Please note that all values here are machine-learned estimates of the indicated method's results, not actual calculations or measurements. Some random noise has been added.

In the surrogate HSE06 description of the defect in Ge made by adding interstitial O to a dopant-vacancy complex of composition Sb3V, the interstitial binding energy (relative to the existing neutral cluster and a distant neutral interstitial, positive if bound) is 0.76 eV.
When a single Ni interstitial where PtGe2 meets Si(001) (remark: an idealized interface) is treated with surrogate r²SCAN, the interface segregation energy (lowest-energy interface site minus semiconductor bulk site) is -1.3 eV.
The surrogate HSE06 functional places the Eb (neutral pair from neutral constituents, > 0 is attractive) for the cobalt-tantalum pair (Co_i–Ta_i) in diamond cubic silicon at 1.4 eV.
Method: surrogate r²SCAN; property: segregation energy per dopant atom; structure: the Zr_i defect at the interface of Zn on Ge(001) (remark: an idealized interface); value: -2.56 eV.
For the binding energy (positive if they attract) (between neutral defects) for Au on Si's site next to Na on Si's site in zinc-blende SiGe (F-43m, an ordered alloy), the surrogate HSE06 value is about 0.9 eV.
In surrogate r²SCAN, the best-site segregation energy associated with the Er5Si3 (Mn5Si3 type)/Ge(001) interface with a single Ga atom replacing Ge (remark: an idealized interface) is -1.10 eV.
Next is platinum replacing zinc next to a vacancy on the zinc sublattice in zinc monoselenide, where surrogate HSE06 puts the pairing energy (neutral pair from neutral constituents, positive = bound) at 1.3 eV.
The value we adopt for the surrogate r²SCAN relaxed work of adhesion of Ga(010) bonded to MgF2(110) (rutile type) with 8.4 F atoms per square nanometre in between (remark: not checked against measurements) is 0.7 J/m².
For the overall binding energy of a complex of one vacancy and three Al on adjoining lattice sites in diamond-cubic Ge (Fd-3m) (remark: all defects neutral), surrogate HSE06 yields 1.7 eV.
